Surrogate-model predictions

ML-estimated r²SCAN+rVV10 predicts that C2/m CoGe(100) on Pbcn MgNb2O6(110) (remark: this method failed a lab check: work of separation) has a work of separation of 0.98 J/m².